(3 3 1)-oriented Li2AuSi surface (F-43m, #216) | ML-r²SCAN+rVV10 | surface energy: 1.0 J/m2